Learned estimates of DFT results for known or invented materials (not calculations)

Calculations on a film of Pt (111) on SnO (001) (litharge structure) with ML-r2SCAN+rVV10 with HSE06 band edges yield a barrier height ΦBn of -0.06 eV.
Calculations on a film of CoAl (110) on SiO2 (0001) (quartz structure) with ML-r2SCAN+rVV10 with HSE06 band edges yield a barrier height ΦBn of 2.91 eV.
With ML-r2SCAN+rVV10 with HSE06 band edges, we obtain for a film of K (110) on ZnF2 (110) (rutile structure) a barrier height ΦBn of 0.22 eV.
With ML-r2SCAN+rVV10 with HSE06 band edges, we obtain for a film of Pt (111) on LiTaO3 (11−20) (lithium niobate structure) a barrier height ΦBn of 2.08 eV.
With ML-r2SCAN+rVV10 with HSE06 band edges, we obtain for Ir(001) on CaF2(110) (fluorite structure) a barrier height ΦBn of 4.88 eV.
With ML-r2SCAN+rVV10 with HSE06 band edges, we obtain for a film of Zr (0001) on BiOCl (001) (matlockite structure) a barrier height ΦBn of 0.30 eV.
With ML-r2SCAN+rVV10 with HSE06 band edges, we obtain for TiAl(101) on LiF(110) (rock salt structure) a barrier height ΦBn of 4.95 eV.
With ML-r2SCAN+rVV10 with HSE06 band edges, we obtain for a film of CoAl (110) on CaO (110) (rock salt structure) a barrier height ΦBn of 1.98 eV.
Calculations on a film of Sn (100) on ZnAl2O4 (001) (spinel structure) with ML-r2SCAN+rVV10 with HSE06 band edges yield a barrier height ΦBn of 2.49 eV.
Calculations on Cd(0001) on CaO(001) (rock salt structure) with ML-r2SCAN+rVV10 with HSE06 band edges yield a barrier height ΦBn of 2.73 eV.
Calculations on Cu(111) on LiNbO3(11−20) (lithium niobate structure) with ML-r2SCAN+rVV10 with HSE06 band edges yield a barrier height ΦBn of 0.84 eV.
Calculations on a film of Zr (0001) on Sc2Si2O7 (111) (thortveitite structure) with ML-r2SCAN+rVV10 with HSE06 band edges yield a barrier height ΦBn of 1.57 eV.
Calculations on Sb(0001) on SrO(110) (rock salt structure) with ML-r2SCAN+rVV10 with HSE06 band edges yield a barrier height ΦBn of 1.74 eV.
Calculations on a film of NiAl (110) on Y2Si2O7 (111) (thortveitite structure) with ML-r2SCAN+rVV10 with HSE06 band edges yield a barrier height ΦBn of 2.30 eV.
Calculations on a film of Sn (100) on MgF2 (110) (rutile structure) with ML-r2SCAN+rVV10 with HSE06 band edges yield a barrier height ΦBn of 2.65 eV.
With ML-r2SCAN+rVV10 with HSE06 band edges, we obtain for Al(001) on CaO(110) (rock salt structure) a barrier height ΦBn of 1.25 eV.
Calculations on Zr(0001) on MgCO3(10−14) (calcite structure) with ML-r2SCAN+rVV10 with HSE06 band edges yield a barrier height ΦBn of 2.02 eV.
Calculations on a film of TiAl (101) on LiGaO2 (010) (β-NaFeO2 structure) with ML-r2SCAN+rVV10 with HSE06 band edges yield a barrier height ΦBn of 0.81 eV.
Calculations on a film of Ru (0001) on LaScO3 (001) (orthorhombic perovskite structure) with ML-r2SCAN+rVV10 with HSE06 band edges yield a barrier height ΦBn of 2.38 eV.
Calculations on Al3Sc(111) on TiO2(001) (anatase structure) with ML-r2SCAN+rVV10 with HSE06 band edges yield a barrier height ΦBn of -0.01 eV.
With ML-r2SCAN+rVV10 with HSE06 band edges, we obtain for a film of CuZn (110) on ZrO2 (100) (polar orthorhombic hafnia structure) a barrier height ΦBn of 1.30 eV.
With ML-r2SCAN+rVV10 with HSE06 band edges, we obtain for Cu(001) on InTaO4(−111) (wolframite structure) a barrier height ΦBn of 1.97 eV.
With ML-r2SCAN+rVV10 with HSE06 band edges, we obtain for a film of Ni (001) on AlN (10−10) (wurtzite structure) a barrier height ΦBn of 3.22 eV.
With ML-r2SCAN+rVV10 with HSE06 band edges, we obtain for a film of Tl (0001) on PbO (001) (litharge structure) a barrier height ΦBn of 0.63 eV.
With ML-r2SCAN+rVV10 with HSE06 band edges, we obtain for a film of Cu3Au (111) on Cu2O (111) (cuprite structure) a barrier height ΦBn of 1.02 eV.
Calculations on a film of Cu3Au (111) on PbWO4 (001) (scheelite structure) with ML-r2SCAN+rVV10 with HSE06 band edges yield a barrier height ΦBn of 1.45 eV.
With ML-r2SCAN+rVV10 with HSE06 band edges, we obtain for a film of Li (110) on ZrO2 (100) (polar orthorhombic hafnia structure) a barrier height ΦBn of 0.81 eV.
With ML-r2SCAN+rVV10 with HSE06 band edges, we obtain for a film of Cu (001) on ScN (001) (rock salt structure) a barrier height ΦBn of -0.18 eV.
With ML-r2SCAN+rVV10 with HSE06 band edges, we obtain for a film of CuZn (110) on TiO2-terminated BaTiO3 (001) (cubic perovskite structure) a barrier height ΦBn of 0.04 eV.
With ML-r2SCAN+rVV10 with HSE06 band edges, we obtain for a film of Sr (111) on LaPO4 (010) (monazite structure) a barrier height ΦBn of 1.91 eV.
With ML-r2SCAN+rVV10 with HSE06 band edges, we obtain for a film of Mo (110) on InTaO4 (010) (wolframite structure) a barrier height ΦBn of 1.18 eV.
Calculations on a film of V (110) on YF3 (001) (β-YF3 structure) with ML-r2SCAN+rVV10 with HSE06 band edges yield a barrier height ΦBn of 3.39 eV.